{"compound": "tetragonal Cd₃P₂(100)", "space_group": "P4₂/nmc, tetragonal", "method": "ML-DFT-r2SCAN", "surface energy [J/m²]": 0.5}
{"compound": "trigonal ordered In₀.₂₅Ga₀.₇₅Se(0001)", "space_group": "P3m1, trigonal", "method": "ML-DFT-r2SCAN", "surface energy [J/m²]": 0.0}
{"compound": "monoclinic Cu₆La₅S₄ScTe₈(101)", "space_group": "C2, monoclinic", "method": "ML-r2SCAN+rVV10", "surface energy [J/m²]": 0.7}
{"compound": "orthorhombic FrInO₂(011)", "space_group": "P2₁2₁2₁, orthorhombic", "method": "ML-DFT-r2SCAN", "surface energy [J/m²]": 0.7}
{"compound": "monoclinic Al₂BiCa₄O₁₀Sc(111̄)", "space_group": "P2₁/c, monoclinic", "method": "ML-DFT-PBEsol", "surface energy [J/m²]": 1.0}
{"compound": "monoclinic Mg₂Pd₃Zn₄(110)", "space_group": "C2/m, monoclinic", "method": "ML-DFT-r2SCAN", "surface energy [J/m²]": 1.2}
{"compound": "Cs2GeZrS4", "space_group": "Fddd", "system": "(013) surface", "method": "ML-r2SCAN+rVV10", "surface energy [J/m²]": 0.2}
{"compound": "hexagonal Al₃PdZr₂(213̄0)", "space_group": "P6₃/mmc, hexagonal", "method": "ML-DFT-r2SCAN", "surface energy [J/m²]": 1.9}